Estimated by a model fitted to DFT

trigonal Ge2As2Te5(0001)/cubic PbTe(111); ML-estimated r2SCAN+rVV10; separation work 0.25 J m⁻²
Imma BaAg2(011) on I4/m Zr5Te4(110); ML-estimated r2SCAN+rVV10; separation work 0.88 J m⁻²